## Lu₂Sc₂GeS₃ (P6₃/mmc)
ML-DFT (r2SCAN) results
plasma energy ħω_p: 3.2 eV

## amorphous Se57Cu43 oxynitride with 50% N
ML-r2SCAN+rVV10 results
remark: a learned potential made the glass
E_form: -0.5 eV/atom